None of the values below was calculated or measured; each is a machine-learned estimate of what the named method would yield. Some random noise has been added.

The table lists the ML-estimated HSE06 binding energy (positive if they attract) (between neutral defects) for a Cr–La defect pair (Cr_i–La_Si) in Si-I as 2.46 eV.
ML-estimated HSE06 puts the complex binding energy for neutral defects (energy released on pairing) for Sb on Si's site next to interstitial Pd in diamond cubic Si (Fd-3m) at 0.4 eV.
With ML-estimated HSE06, the binding energy (positive if they attract) (between neutral defects) for the (Li$_\text{i}$–Cl$_\text{O}$) defect complex in tetragonal GeO$_2$ is -0.22 eV.
Density functional theory with ML-estimated r²SCAN+rVV10 puts the relaxed work of separation (impurity left on the energetically preferred surface) for the Sb (0001)/Nb-terminated NbB₂ (0001) junction incorporating N impurities at 1.8e14 cm⁻² (remark: this method has passed no lab check, and failed one on pairs that react) at about 1.8 J m-2.
Checked the ML-estimated HSE06 trap binding energy (last interstitial only, all species neutral, positive if trapped) for an interstitial Zr atom attached to a vacancy decorated with two Be on adjacent substitutional sites in Ge and got 3.34 eV.
Turning to the Cr (110)/Sn-terminated Zr₂SnC (0001) boundary decorated with O at an areal density of 12.2 nm^-2 (remark: not checked against measurements), the ML-estimated r2SCAN relaxed separation work amounts to 0.73 J m-2.
Applied to Br on Si's site next to Ca on Ge's site in zinc-blende SiGe (F-43m, an ordered alloy), ML-estimated HSE06 gives the association energy (neutral pair from neutral constituents, energy released on pairing) as 3.30 eV.
For reference, the ML-estimated r2SCAN segregation energy for substitutional Sb on the Ge site at the interface that Ge (111) forms with PdSi (MnP type) (remark: an idealized interface) is -1.1 eV.
The ML-estimated HSE06 value of the binding energy (neutral pair from neutral constituents, energy cost of separating the pair) for a phosphorus substitutional on tellurium next to a hafnium interstitial defect in CdTe is 2.4 eV.
What does ML-estimated HSE06 give for the binding energy (positive if they attract) (between neutral defects) of a nearest-neighbor Mg(Si)–Sc(Si) pair in zinc-blende Si0.5Ge0.5 (ordered alloy structure)? 0.1 eV.
According to ML-estimated HSE06, the binding energy (positive if they attract) (between neutral defects) for Mg replacing Ge next to a F interstitial in zinc-blende SiGe (F4̄3m, no. 216, ordered alloy) equals about 2.17 eV.
Using ML-estimated r2SCAN, we find that the relaxed separation energy per unit area for Cu (111) on RhSi (001) with a sheet density of 8.0e14 Al atoms per cm² where the two meet (remark: not checked against measurements) is 2.3 J m-2.
The ML-estimated r2SCAN data give the dopant segregation energy (best interface site relative to the semiconductor interior, negative if the interface is preferred) for the Ir₂Si (Co2Si type)/Si (111) heterointerface hosting interstitial vanadium (remark: an idealized interface) as -1.68 eV.
